ML-r²SCAN with hybrid band edges predicts that an a-Mg₀.₇Hf₀.₃O₁.₃/GaN gate stack (remark: a learned potential made the glass; this method failed a lab check) has a conduction band offset (CBO, Mg₀.₇Hf₀.₃O₁.₃ relative to GaN) of 1.41 eV.
ML-r²SCAN+D3 gives a-As₆₀Te₄₀ (remark: a learned potential made the glass) an energy of formation per atom of 0.12 eV per atom.
ML-DFT (r2SCAN) gives InPtY (No. 62) an intrinsic resistivity at 300 K of 36.1 μΩ·cm.
ML-r²SCAN with HSE06 band edges gives Nb2Se on Ga2AsSb(001) (remark: this method failed a lab check) a Schottky barrier Φn of 0.18 eV.
ML-DFT (r2SCAN) gives Ni4IrZn5 (P4/mmm) an unscreened plasma frequency of 5.19 eV.
ML-r²SCAN+rVV10 gives Na(110) on Zr-ended SrZrO3(101) (orthorhombic perovskite structure) (remark: this method failed a lab check) a work of separation (WoS) of 0.74 J m-2.
ML-DFT (r2SCAN) predicts that a neutral missing Be atom (v_Be) in BeIr₂Co (No. 123) (Be-rich limit) has an E_f of 2.33 eV.
ML-r²SCAN with HSE06 band edges gives F incorporated on the O sublattice (F_O) in Cr₂Rb₄Si₂GeO₁₄ (No. 15) (remark: further charges may be stable) a (+/0) CTL above the VBM of 2.26 eV.
ML-DFT (r2SCAN) predicts that RuY₃Sb₆ (No. 1) has an estimated electronic band gap of 0.00 eV.
ML-RPBE gives the (111) surface of W3Ni4Pt2 (C2/m) a DFT (RPBE) adsorption energy for C* of 1.57 eV.
ML-hybrid DFT (HSE06) gives interstitial Sc in ScBe4C2N (P21) (remark: further charges may be stable) a (+/0) CTL above the VBM of 1.48 eV.
ML-hybrid DFT (HSE06) gives the (101̄) face of CoY₃N₄ (No. 13) (from the bulk band edges) an E_vac − E_VBM of 3.94 eV.